Neural-network predictions (not first-principles results)

When In5ZnY6 (0 0 1) [Cmmm] is calculated with an ML model of the study of adsorption in HSE06 (starting from r2SCAN's structures), the energy of hydrogen adsorption with the Heyd–Scuseria–Ernzerhof (HSE06) functional is -0.88 eV. We ran ML-BEEF-vdW, on RPBE's structures on W3Si (1 0 0) [Pm-3n] and found that its BEEF-vdW nitrogen adsorption energy E_ads is -1.47 eV. We ran ML-RPBE on SiCr4 (1 2 1) [I4/m] and found that its RPBE adsorption energy of H is -0.77 eV. We ran an ML model of the study of adsorption in HSE06+D4 (starting from r2SCAN's structures) on the (103) surface of Ni4Zn8In [I4/mmm] and found that its H2O adsorption energy (HSE06+D4) is -0.57 eV. When the (001) surface of CaHoRh4Si4 [P4/mmm] is calculated with ML-RPBE, the RPBE adsorption energy of N is -0.75 eV. We ran an ML model of the study of adsorption in HSE06 (starting from r2SCAN+rVV10's structures) on Ti2MnCa3O9 (01-12) [P-3m1] and found that its energy of sulfur adsorption with the Heyd–Scuseria–Ernzerhof (HSE06) functional is 0.09 eV. We ran an ML model of the study of adsorption in HSE06+D4 (starting from r2SCAN's structures) on Ti2NiO5 (0 2 3) [Cmcm] and found that its NH3 adsorption energy (HSE06+D4) is -1.15 eV. When Mn3NiSr (1 1 2) [I4mm] is calculated with ML-RPBE, the RPBE adsorption energy of O is -1.61 eV. We ran ML-RPBE on Pt5Rh3Tm2 (0 0 1) [C2/c] and found that its RPBE adsorption energy of H is -0.58 eV. We ran ML-RPBE on the (100) surface of CdMg3Te4 [P-43m] and found that its OH adsorption energy using the revised PBE functional of Hammer, Hansen and Nørskov is 0.44 eV. When Cu6Pt9Cr31Ge2 (0001) [P3m1] is calculated with ML-DFT-r2SCAN, the ΔE_C* (r2SCAN) is 3.01 eV. When ZnKP3O9 (2-1-13) [R3] is calculated with an ML model of the study of adsorption in HSE06+D4 (starting from r2SCAN's structures), the ΔE_F* (HSE06+D4) is 1.16 eV.